Approximate values: calculated results with some random noise added.

For reference, the approximate DFT (r2SCAN) segregation energy from bulk Ge for interstitial Li at the Ge/Si(111) interface (1.95×10¹⁴ atoms/cm²) is -0.06 eV.
Within the approximate HSE06+SOC approximation, the change in electron barrier height (ΔΦB,n) for the P-for-Si substitution at plane 3, site 1 (4-fold coordinated by Si) in a-Ti₀.₃₃Si₀.₆₇-on-Si contact sample 4 takes the value -0.87 eV.
Method: approximate r2SCAN+rVV10; property: energy per unit area to separate the interface into unrelaxed slabs; structure: the Sc(101̄0)/α-In₂Se₃ monolayer (tetrahedral In down) junction (remark: the sheet didn't stay whole); value: about 7.60 J m-2.
For the upper limit of the migration energy for three-dimensional diffusion of Hfᵢ diffusion in monoclinic Ga₂O₃ (C2/m, no. 12, β-phase, q = +4) (remark: In r2SCAN a form with the displaced host atom further from the guest, or the host further rearranged, lies up to 0.4 eV below the lowest compact form), approximate DFT (r2SCAN) yields 2.36 eV.
Note that the approximate DFT (r2SCAN) binding energy Eb (S_O⁶⁺ + Ta_Hf⁺ -> (S_O–Ta_Hf)⁷⁺, positive means attraction) for the Ta–S complex (Ta_Hf–S_O) in baddeleyite-type HfO₂ (remark: the host may rearrange around S_O–Ta_Hf(+7); S_O–Ta_Hf(+7) may not be converged; the host may rearrange around S_O(+6); S_O(+6) may not be converged; a level of S_O–Ta_Hf may be missing) is about -1.0 eV.
Based on approximate hybrid DFT (HSE06), the binding energy Eb (neutral pair from neutral constituents, positive means attraction) for C on N's site next to Si on Al's site in wurtzite AlN (P63mc) is estimated at about 5.49 eV.
The approximate hybrid DFT (HSE06) functional places the interface segregation energy with respect to a bulk-like site in Al₀.₅Ga₀.₅As for a substitutional Be impurity (Al or Ga site) at the Al₀.₅Ga₀.₅As/GaAs(001) interface (1.56×10¹⁴ atoms/cm²) at about -0.14 eV.
In approximate hybrid DFT (HSE06), the binding energy Eb (neutral pair from neutral constituents, positive means attraction) associated with Hf on In's site next to a vacancy of In in InGaZnO4 (P2/m, an ordered alloy) (remark: Hf_In–v_In can rearrange into a lower defect; the host may rearrange around v_In(0)) is 1.9 eV.
For the upper limit of the migration energy for three-dimensional diffusion for C migration by the interstitial mechanism in YF3 (Pnma, orthorhombic, charge -2, unpaired electrons: 2), the approximate DFT (r2SCAN) value is 0.92 eV.
Applied to Ibam SiSe2(100) on Cm AlGa3N4(010) [wurtzite (11-20)], approximate r2SCAN+rVV10 with HSE06 band edges gives the conduction band offset Ec(SiSe₂) − Ec(AlGa₃N₄) as about -1.19 eV.
The entry for the interface between Zn(0001) and Si-terminated La₂SiO₅(010) records the approximate r2SCAN+rVV10 with HSE06 band edges barrier height ΦBn as about 2.13 eV.
The approximate hybrid DFT (HSE06) data give the binding energy Eb (neutral pair from neutral constituents, positive means attraction) for the Li–Li complex (Liᵢ–Li_Ga) in beta-Ga₂O₃ as about 4.48 eV.
Applied to the H–N complex (Hᵢ–N_O) in anatase (TiO₂) (remark: the host may rearrange around N_O–H_i(+8); N_O–H_i(+8) may not be converged; N_O–H_i(+6) may not be converged), approximate DFT (r2SCAN) gives the (8+/6+) transition level above the valence band as about 0.47 eV.
The binding energy Eb (P_Ge⁺ + V_Ge²⁻ -> (P_Ge–V_Ge)⁻, positive means attraction) that approximate hybrid DFT (HSE06) assigns to P on Ge's site next to a vacancy of Ge in zinc-blende SiGe (F-43m, an ordered alloy) (remark: P_Ge–v_Ge(-1) can rearrange into a lower defect; the host may rearrange around P_Ge–v_Ge(-1); P_Ge–v_Ge can rearrange into a lower defect; v_Ge(-2) can rearrange into a lower defect) is about 1.21 eV.
Approximate PBE0 predicts the (6+/+) transition level above the valence band for the Nb–N complex (Nb_Sn–N_O) in rutile SnO₂ (P4₂/mnm, no. 136) (remark: N_O–Nb_Sn(+6) may not be converged; the host may rearrange around N_O–Nb_Sn(+6)) to be about 1.62 eV.
For reference, the approximate hybrid DFT (HSE06) metastable (2−/3−) triple acceptor level below the conduction band for P on C's site next to Si on C's site in C (Fd-3m) (remark: the host may rearrange around P_C–Si_C(-3)) is about 0.32 eV.
